Estimated by a model fitted to DFT

Compound, Functional, Remark, Result
Pb(111) on a ThO2(110) substrate, ML-predicted r2SCAN+rVV10, this method failed a lab check: a work of adhesion's change between two substrates, reversible work per unit area to separate the interface into two free surfaces 0.58 J m⁻²
BiOCl(001)/ZnGa2O4(100) junction, ML-predicted r2SCAN+rVV10, -, work per unit area to separate the interface into two free surfaces 0.44 J m⁻²